Estimates, from a fitted model

Table. ML-estimated hardness [GPa].
ScRh$_{3}$B$_{0.9}$C$_{0.1}$ = 9.8
BaGeSe$_{3}$ = 1.95
YbMn$_{2}$Bi$_{2}$ = 1.78
CrCoPt = 2.96
Ta$_{0.96}$Re$_{0.04}$ = 2.31
LaNiGe$_{3}$ = 3.90
Ir$_{3}$Al$_{2}$ = 10.1
La$_{8}$C$_{7}$ = 4.84
La$_{3}$Fe$_{5}$O$_{12}$ = 8.5
Pt$_{3}$Te$_{2}$ = 3.04
NiWC$_{2}$ = 16.1
Gd$_{2.98}$Nd$_{0.02}$Sc$_{1.994}$Cr$_{0.006}$Ga$_{3}$O$_{12}$ (space group No. 230) = 12.3
Li2Hf2CoIrGe2 = 8.2
DyVC$_{2}$ = 16.5
La2Co14B = 4.67
Co$_{0.7}$Pd$_{0.3}$ = 1.87
Mn4FeNi3O12 = 10.3
Eu$_{3}$YS$_{6}$ = 2.84
BeAl$_{2}$C$_{2}$ (space group No. 59) = 12.5
SrLuCuCl$_{3}$ = 1.93
FeCuAs2O7 = 5.8
Ta10Ga6N0.42O0.58 = 8.9
ScAgTe2 = 1.34
ZrSnO = 5.5
Mn0.26Fe0.74NiGe = 4.64
Eu3Yb0.02Ga4.98O12 = 11.7
AlIrLa = 6.8
Pr$_{2}$TeTlBrO$_{9}$ = 4.41
Re$_{0.43}$W$_{0.57}$C = 26.3
GdSbO4 (space group C2/c) = 6.7
CuFeNiPt = 2.78
B$_{2}$W$_{3}$ (space group No. 127) = 25.6